Estimated by a model fitted to DFT

RuB₂ (100)/ScPt₃ (111) interface
functional: estimated r2SCAN+rVV10
work of separation: 3.72 J/m²